Machine-learning estimates, not calculations

Crystal & Symmetry & System & Theory & Migration barrier [eV] \\
\hline
θ-Al$_2$O$_3$ & #12 & Cu interstitial migration, neutral charge state & ML-r2SCAN meta-GGA & 0.12 \\
GeO2 & P42/mnm & Co migration by the interstitial mechanism, rutile, charge +3 & ML-r2SCAN meta-GGA & 2.05 \\
zinc blende ZnSe & #216 & Zr interstitial migration, 1+ charge state & ML-predicted r2SCAN meta-GGA & 1.44 \\
zinc blende CdTe & #216 & Ti interstitial migration, 3+ charge state & estimated r2SCAN meta-GGA & 1.13 \\
4H-SiC & #186 & V$_{C}$-mediated Ca$_{C}$ diffusion, 2+ charge state & estimated HSE06 hybrid DFT & 4.56 \\
YF3 & Pnma & Pt migration by the interstitial mechanism, orthorhombic, charge +1 & ML-estimated r2SCAN meta-GGA & 1.43 \\
rhombohedral YOF & #166 & Pd interstitial migration, neutral charge state & surrogate HSE06 hybrid DFT & 1.27 \\
TiO2 & I41/amd & Hf migration by the interstitial mechanism, anatase, charge +2 & surrogate r2SCAN meta-GGA & 1.52 \\
cuprite Cu$_2$O & #224 & Ti interstitial migration, 4+ charge state & ML-predicted r2SCAN meta-GGA & 0.9 \\
fcc Au & #225 & V$_{Au}$-mediated Be$_{Au}$ diffusion & ML-estimated r2SCAN meta-GGA & 0.25 \\
monoclinic ZrO$_2$ & #14 & V$_{Zr}$-mediated Ca$_{Zr}$ diffusion, 6- charge state & ML-predicted r2SCAN meta-GGA & 2.52 \\
fluorite-type CaF$_2$ & #225 & V$_{Ca}$-mediated Ge$_{Ca}$ diffusion, neutral charge state & ML-HSE06 hybrid DFT & 1.99 \\
bixbyite Y$_2$O$_3$ & #206 & Se interstitial migration, 6+ charge state & ML-estimated r2SCAN meta-GGA & 2.68 \\
polar orthorhombic HfO$_2$ & #29 & Pd interstitial migration, 2+ charge state & surrogate HSE06 hybrid DFT & 2.28 \\
garnet Al$_5$Y$_3$O$_{12}$ & #230 & W interstitial migration, 2+ charge state & surrogate r2SCAN meta-GGA & 1.41 \\
diamond-cubic Si & #227 & Bi interstitial migration, 1+ charge state & ML-estimated HSE06 hybrid DFT & 1.2 \\
wurtzite ZnO & #186 & Ni interstitial migration, neutral charge state & ML-estimated HSE06 hybrid DFT & 0.77 \\
bulk 2H-WSe$_2$ & #194 & Sb interstitial migration, neutral charge state & ML-predicted r2SCAN meta-GGA & 1.14 \\
InGaZnO4 & P2/m & H migration by the interstitial mechanism, ordered crystalline, charge -1 & ML-r2SCAN meta-GGA & 1.01 \\
BeO & P63mc & Ti migration by the interstitial mechanism, wurtzite, charge +1 & surrogate r2SCAN meta-GGA & 1.54 \\
bixbyite In$_2$O$_3$ & #206 & Ni interstitial migration, 1+ charge state & surrogate r2SCAN meta-GGA & 0.66 \\
fcc Pt & #225 & V$_{Pt}$-mediated Cr$_{Pt}$ diffusion & ML-r2SCAN meta-GGA & 1.27 \\
wurtzite AlN & #186 & S interstitial migration, 2+ charge state & ML-r2SCAN meta-GGA & 1.68 \\
diamond-cubic C & #227 & Ba interstitial migration, 2+ charge state & ML-predicted HSE06 hybrid DFT & 3.03 \\